1. (131) C7H4S3 surface (space group C2): ML-r2SCAN+rVV10 valence band maximum below the vacuum level 5.25 eV